Surrogate-model predictions

1. cubic Y$_{2}$O$_{3}$ (space group Ia$\bar{3}$), V$_{\mathrm{Y}}$-mediated B$_{\mathrm{Y}}$ diffusion, bixbyite, triply negative: estimated HSE06 migration barrier 2.2 eV
2. wurtzite BeO, sodium substitutional on beryllium complexed with a beryllium vacancy: ML-estimated HSE06 (remark: shallow levels aren't counted) E(2+/+) - E$_{VBM}$ 0.14 eV
3. β-Si$_{3}$N$_{4}$ (space group P6$_{3}$/m), yttrium substitutional on silicon complexed with a zirconium substitutional on silicon: estimated HSE06 (remark: shallow levels aren't counted) E(+/0) - E$_{VBM}$ 0.32 eV
4. sapphire (Al$_{2}$O$_{3}$), beryllium substitutional on aluminum complexed with a hydrogen interstitial defect: estimated HSE06 complex binding energy ((Be$_{\mathrm{Al}}$-H$_{\mathrm{i}}$)$^{0}$ formed from Be$_{\mathrm{Al}}^{-}$ + H$_{\mathrm{i}}^{+}$, positive if bound) 1.23 eV
5. monoclinic ZrO$_{2}$ (space group P2$_{1}$/c), magnesium substitutional on zirconium complexed with a potassium interstitial defect: estimated HSE06 complex binding energy ((Mg$_{\mathrm{Zr}}$-K$_{\mathrm{i}}$)$^{+}$ formed from Mg$_{\mathrm{Zr}}^{0}$ + K$_{\mathrm{i}}^{+}$, positive if bound) 0.67 eV
6. In2O3 (space group Ia-3), Se migration by the vacancy mechanism, bixbyite, on O's site, paired with a vacancy of O, charge +2: estimated HSE06 migration barrier 2.28 eV
7. wurtzite AlN, magnesium substitutional on aluminum complexed with a phosphorus substitutional on nitrogen: ML-predicted HSE06 complex binding energy ((Mg$_{\mathrm{Al}}$-P$_{\mathrm{N}}$)$^{5+}$ formed from Mg$_{\mathrm{Al}}^{0}$ + P$_{\mathrm{N}}^{3+}$ + 2 h⁺, positive if bound) 3.03 eV
8. zinc-blende GaAs, arsenic on the gallium site complexed with a fluorine interstitial defect: surrogate HSE06 (remark: shallow levels aren't counted) E(+/0) - E$_{VBM}$ 0.88 eV
9. α-quartz SiO$_{2}$, lithium substitutional on silicon complexed with a rhenium substitutional on silicon: estimated HSE06 (remark: shallow levels aren't counted) E(+/0) - E$_{VBM}$ 1.85 eV
10. monoclinic HfO2 (space group P21/c), Re on Hf's site next to interstitial Be: ML-predicted HSE06 (remark: shallow levels aren't counted) acceptor ionization energy (0/−) 4.66 eV
11. 4H-SiC (space group P63mc), Cl on C's site next to interstitial Be: ML-HSE06 (remark: shallow levels aren't counted) E(2+/+) - E$_{VBM}$ 1.89 eV
12. rutile (TiO$_{2}$), copper substitutional on titanium complexed with a sulfur substitutional on oxygen: ML-estimated HSE06 (remark: shallow levels aren't counted) E(7+/5+) - E$_{VBM}$ 0.29 eV
13. zircon (ZrSiO$_{4}$), magnesium substitutional on zirconium complexed with a phosphorus substitutional on zirconium: ML-estimated HSE06 (remark: shallow levels aren't counted) E(3−/5−) - E$_{VBM}$ 6.31 eV
14. cubic C (space group Fd$\bar{3}$m), substitutional beryllium complexed with substitutional tellurium: surrogate HSE06 (remark: shallow levels aren't counted) acceptor ionization energy (0/−) 4.44 eV
15. h-BN, chlorine substitutional on nitrogen complexed with a vanadium interstitial defect: ML-HSE06 (remark: shallow levels aren't counted) E(2+/+) - E$_{VBM}$ 1.91 eV
16. periclase (MgO), lithium substitutional on magnesium complexed with a nickel substitutional on magnesium: estimated HSE06 complex binding energy ((Li$_{\mathrm{Mg}}$-Ni$_{\mathrm{Mg}}$)$^{2-}$ formed from Li$_{\mathrm{Mg}}^{-}$ + Ni$_{\mathrm{Mg}}^{-}$, positive if bound) -0.28 eV
17. cubic ZnTe (space group F$\bar{4}$3m), V$_{\mathrm{Te}}$-mediated I$_{\mathrm{Te}}$ diffusion, zinc-blende, triply positive: surrogate r2SCAN migration barrier 1.52 eV
18. cubic Sc2O3 (space group Ia-3), Al on Sc's site next to Ga on Sc's site: surrogate HSE06 (remark: shallow levels aren't counted) E(+/0) - E$_{VBM}$ 0.62 eV
19. wurtzite ZnO (space group P6$_{3}$mc), zinc on the oxygen site complexed with a hydrogen interstitial defect: ML-HSE06 (remark: shallow levels aren't counted) E(3+/+) - E$_{VBM}$ 1.26 eV
20. hexagonal TaN (space group P$\bar{6}$m2), V$_{\mathrm{N}}$-mediated Na$_{\mathrm{N}}$ diffusion, WC-type: ML-predicted r2SCAN migration barrier 4.86 eV
21. HfZrO4 (space group Pc), P on Hf's site next to Ta on Hf's site, an ordered alloy: ML-estimated HSE06 complex binding energy ((P$_{\mathrm{Hf}}$-Ta$_{\mathrm{Hf}}$)$^{6-}$ formed from P$_{\mathrm{Hf}}^{3-}$ + Ta$_{\mathrm{Hf}}^{3-}$, positive if bound) -0.55 eV
22. hexagonal La$_{2}$O$_{3}$ (space group P$\bar{3}$m1), carbon substitutional on oxygen complexed with a lithium interstitial defect: surrogate HSE06 complex binding energy ((C$_{\mathrm{O}}$-Li$_{\mathrm{i}}$)$^{-}$ formed from C$_{\mathrm{O}}^{2-}$ + Li$_{\mathrm{i}}^{+}$, positive if bound) 0.66 eV
23. CaF2 (space group Fm-3m), Na on Ca's site next to S on F's site: estimated HSE06 complex binding energy ((Na$_{\mathrm{Ca}}$-S$_{\mathrm{F}}$)$^{-}$ formed from Na$_{\mathrm{Ca}}^{-}$ + S$_{\mathrm{F}}^{0}$, positive if bound) 0.45 eV
24. cubic Y$_{3}$Al$_{5}$O$_{12}$ (space group Ia$\bar{3}$d), bromine interstitial migration, garnet, singly positive: estimated r2SCAN migration barrier 0.72 eV
25. 2H-MoS$_{2}$, strontium substitutional on molybdenum complexed with a molybdenum vacancy: ML-estimated HSE06 (remark: shallow levels aren't counted) acceptor ionization energy (0/−) 0.36 eV
26. rutile GeO2 (space group P42/mnm), Fe on Ge's site next to interstitial Fe: estimated HSE06 (remark: shallow levels aren't counted) E$_{CBM}$ - E(3+/2+) 3.61 eV
27. NiSi2 (space group Fm-3m), Ti migration by the vacancy mechanism, fluorite-type, on Si's site, paired with a vacancy of Si: surrogate r2SCAN migration barrier 1.84 eV
28. wurtzite GaN, niobium substitutional on gallium complexed with a fluorine interstitial defect: surrogate HSE06 (remark: shallow levels aren't counted) E(+/0) - E$_{VBM}$ 2.47 eV
29. tungstenite (WS$_{2}$) (space group P6$_{3}$/mmc), oxygen substitutional on sulfur complexed with a tin substitutional on tungsten: ML-predicted HSE06 complex binding energy ((O$_{\mathrm{S}}$-Sn$_{\mathrm{W}}$)$^{2-}$ formed from O$_{\mathrm{S}}^{0}$ + Sn$_{\mathrm{W}}^{2-}$, positive if bound) 0.27 eV
30. cassiterite (SnO$_{2}$), indium substitutional on tin complexed with a lithium substitutional on tin: estimated HSE06 complex binding energy ((In$_{\mathrm{Sn}}$-Li$_{\mathrm{Sn}}$)$^{0}$ formed from In$_{\mathrm{Sn}}^{-}$ + Li$_{\mathrm{Sn}}^{+}$, positive if bound) 1.13 eV
31. orthorhombic Si$_{2}$N$_{2}$O (space group Cmc2$_{1}$), iron interstitial migration, orthorhombic, singly positive: ML-predicted HSE06 migration barrier 0.39 eV
32. zinc-blende GaP, carbon substitutional on gallium complexed with a nickel interstitial defect: surrogate HSE06 (remark: shallow levels aren't counted) E(+/0) - E$_{VBM}$ 1.41 eV